Estimated by a model fitted to DFT

We ran ML-estimated r2SCAN+rVV10 on fcc Pt(111) grown on vacancy-ordered double perovskite Cs<sub>2</sub>ZrCl<sub>6</sub>(100) (remark: this method failed a lab check: work of separation) and found that its ideal work of separation is 0.3 J/m^2.